Task: estimate the ML-r2SCAN+rVV10 result for amorphous Si70Co30 at 2.362 g/cm³ (remark: a learned potential made the glass).
Answer: modulus of elasticity in tension 148 GPa

Task: estimate the ML-r2SCAN+rVV10 result for melt-quenched amorphous SiO₂-doped PbO (24 mol% SiO₂) (remark: a learned potential made the glass).
Answer: modulus of elasticity in tension 35 GPa

Task: estimate the ML-DFT (r2SCAN) result for a-Fe₈₀Ni₁₂Si₅P₃ (remark: a learned potential made the glass; the modulus is about 15% above a fully relaxed glass's).
Answer: modulus of elasticity in tension 146 GPa

Task: estimate the ML-r2SCAN+rVV10 result for melt-quenched amorphous Se₄₆S₃₃Ag₁₇Si₄ (remark: a learned potential made the glass).
Answer: modulus of elasticity in tension 22 GPa

Q: What does ML-r2SCAN+rVV10 give for melt-quenched amorphous Na₂O-ZrO₂-SiO₂ (32.4 mol% ZrO₂ and 20.6 mol% SiO₂, balance Na₂O) (remark: a learned potential made the glass)?
A: The modulus of elasticity in tension is 56 GPa.

Q: What does ML-r2SCAN+rVV10 give for amorphous Si89Co7Al4 oxide (remark: a learned potential made the glass)?
A: The modulus of elasticity in tension is 68 GPa.

Q: What does ML-r2SCAN+rVV10 give for melt-quenched amorphous SiO₂-B₂O₃-K₂O (18.2 mol% B₂O₃ and 16.9 mol% K₂O, balance SiO₂) (remark: a learned potential made the glass)?
A: The modulus of elasticity in tension is 34 GPa.

Q: What does ML-r2SCAN+rVV10 give for amorphous Sr57Ta24Zr19 oxide (remark: a learned potential made the glass)?
A: The modulus of elasticity in tension is 71 GPa.

Q: What does ML-r2SCAN+rVV10 give for amorphous In82Cu18 oxide (remark: a learned potential made the glass)?
A: The modulus of elasticity in tension is 105 GPa.

Task: estimate the ML-r2SCAN+rVV10 result for melt-quenched amorphous Se₆₂In₂₀As₁₈ (remark: a learned potential made the glass).
Answer: modulus of elasticity in tension 23 GPa

Task: estimate the ML-r2SCAN+rVV10 result for melt-quenched amorphous Ta₂O₅-TiO₂ (29.1 mol% TiO₂, balance Ta₂O₅) (remark: a learned potential made the glass).
Answer: modulus of elasticity in tension 95 GPa

Q: What does ML-r2SCAN+rVV10 give for melt-quenched amorphous SiO₂-ZrO₂-SrO-Al₂O₃ (32.3 mol% ZrO₂, 12.5 mol% SrO and 4.2 mol% Al₂O₃, balance SiO₂) (remark: a learned potential made the glass)?
A: The modulus of elasticity in tension is 81 GPa.